These calculated values have been blurred a little, so none is exact

At the approximate HSE06 level, Ga on Si's site next to Zr on Si's site in α-quartz SiO2 shows a 0/-1 thermodynamic level (from VBM) of 1.73 eV.